P4/mmm FePd(001) on Fd-3m Lu2Sn2O7(110) by ML-r2SCAN+rVV10 with HSE06 band edges (remark: this method failed a lab check) => E_F − E_v at the interface 3.54 eV
hexagonal C(0001)/NaI(100) contact by ML-r2SCAN+rVV10 with HSE06 band edges (remark: this method failed a lab check) => E_F − E_v at the interface 1.71 eV
Fm-3m Au(111) on Fm-3m LiF(100) by ML-r2SCAN+rVV10 with HSE06 band edges (remark: this method failed a lab check) => E_F − E_v at the interface 4.88 eV
YSi(111)/BaMg2As2(0001) contact by ML-r2SCAN+rVV10 with HSE06 band edges (remark: this method failed a lab check) => E_F − E_v at the interface 1.11 eV
Nb3Si2(100)/SiS2(110) contact by ML-r2SCAN+rVV10 with HSE06 band edges (remark: this method failed a lab check) => E_F − E_v at the interface 2.60 eV
Al(111)/HfPdSn(110) contact by ML-r2SCAN+rVV10 with HSE06 band edges (remark: this method failed a lab check) => E_F − E_v at the interface 0.40 eV
TbAs(100)/rhombohedral GeTe(11-20) contact by ML-r2SCAN+rVV10 with HSE06 band edges (remark: this method failed a lab check; 4f levels left out) => E_F − E_v at the interface 0.07 eV
NbIr3(110)/YF3(010) contact by ML-r2SCAN+rVV10 with HSE06 band edges (remark: this method failed a lab check) => E_F − E_v at the interface 6.85 eV
ScSe(100)/ZnTe(100) contact by ML-r2SCAN+rVV10 with HSE06 band edges (remark: this method failed a lab check) => E_F − E_v at the interface 1.32 eV
I-4 Zr3Te(110) on P42/nmc ZrO2(001) by ML-r2SCAN+rVV10 with HSE06 band edges (remark: this method failed a lab check) => E_F − E_v at the interface 4.74 eV
Pm-3m NiAl(110) on P6222 CrSi2(10-10) by ML-r2SCAN+rVV10 with HSE06 band edges (remark: this method failed a lab check) => E_F − E_v at the interface 0.31 eV
I4/mmm In(101) on P-3m1 Ge2Sb2Te5(0001) by ML-r2SCAN+rVV10 with HSE06 band edges (remark: this method failed a lab check) => E_F − E_v at the interface 0.39 eV
InTe(111)/Zr3GeO8(001) contact by ML-r2SCAN+rVV10 with HSE06 band edges (remark: this method failed a lab check) => E_F − E_v at the interface 4.51 eV
P63/mmc Ti2AlN(0001) on Fm-3m CeO2(111) by ML-r2SCAN+rVV10 with HSE06 band edges (remark: this method failed a lab check) => E_F − E_v at the interface 2.79 eV
Fe(100)/Cu2SnS3(010) contact by ML-r2SCAN+rVV10 with HSE06 band edges (remark: this method failed a lab check) => E_F − E_v at the interface 0.60 eV
TaN(10-10) [P-6m2]/ZnTe(110) contact by ML-r2SCAN+rVV10 with HSE06 band edges (remark: this method failed a lab check) => E_F − E_v at the interface 0.36 eV
Zr5Te4(110)/GeS(100) contact by ML-r2SCAN+rVV10 with HSE06 band edges (remark: this method failed a lab check) => E_F − E_v at the interface 1.04 eV
Ni2Si(100)/MgTiO3(01-12) contact, lattice match 3 by ML-r2SCAN+rVV10 with HSE06 band edges (remark: this method failed a lab check) => E_F − E_v at the interface 4.02 eV
LaPb3(100)/CuInTe2(001) contact by ML-r2SCAN+rVV10 with HSE06 band edges (remark: this method failed a lab check) => E_F − E_v at the interface 0.34 eV
TiB2(10-12)/ScPO4(110) contact by ML-r2SCAN+rVV10 with HSE06 band edges (remark: this method failed a lab check) => E_F − E_v at the interface 5.05 eV
NbAs2(10-1)/InSb(100) contact by ML-r2SCAN+rVV10 with HSE06 band edges (remark: this method failed a lab check) => E_F − E_v at the interface -0.01 eV
Fm-3m Ag(100) on R-3m GaGeTe(0001) by ML-r2SCAN+rVV10 with HSE06 band edges (remark: this method failed a lab check) => E_F − E_v at the interface 0.62 eV
Y5Ge3(10-10)/AlGaN2(100) [wurtzite (11-20)] contact, lattice match 2 by ML-r2SCAN+rVV10 with HSE06 band edges (remark: this method failed a lab check) => E_F − E_v at the interface 2.62 eV
Ir(100)/CoCr2O4(100) contact by ML-r2SCAN+rVV10 with HSE06 band edges (remark: this method failed a lab check) => E_F − E_v at the interface 1.82 eV
Pm-3m VIr3(110) on P42/mnm GeO2(101), fit 3 by ML-r2SCAN+rVV10 with HSE06 band edges (remark: this method failed a lab check) => E_F − E_v at the interface 2.87 eV
W5Si3(101)/SrHfO3(001) contact, lattice match 4 by ML-r2SCAN+rVV10 with HSE06 band edges (remark: this method failed a lab check) => E_F − E_v at the interface 4.12 eV
BaPd(010)/ZnGa2O4(100) contact by ML-r2SCAN+rVV10 with HSE06 band edges (remark: this method failed a lab check) => E_F − E_v at the interface 3.94 eV
Pm-3m HfRu(111) on P63/mmc MoSe2(0001) by ML-r2SCAN+rVV10 with HSE06 band edges (remark: this method failed a lab check) => E_F − E_v at the interface 0.84 eV
Ti2AlC(0001)/K2PtCl4(111) contact by ML-r2SCAN+rVV10 with HSE06 band edges (remark: this method failed a lab check) => E_F − E_v at the interface 2.46 eV
CuAu3(111)/Pd3P2S8(0001) contact by ML-r2SCAN+rVV10 with HSE06 band edges (remark: this method failed a lab check) => E_F − E_v at the interface 2.09 eV
P-31c Ti3O(0001) on Pnnm OsSb2(010) by ML-r2SCAN+rVV10 with HSE06 band edges (remark: this method failed a lab check) => E_F − E_v at the interface 0.87 eV
Ti2AlN(0001)/BaF2(111) contact by ML-r2SCAN+rVV10 with HSE06 band edges (remark: this method failed a lab check) => E_F − E_v at the interface 7.07 eV